Im-3m Li(110) on Im-3m W(110) by ML-r²SCAN+rVV10 (remark: this method failed a lab check) → separation work 2.36 J/m2